Learned estimates of DFT results for known or invented materials:

[ML-r2SCAN+rVV10 with HSE06 band edges] RhTe(10-10) contact to Ge(110) (remark: this method failed a lab check): electron barrier = 0.68 eV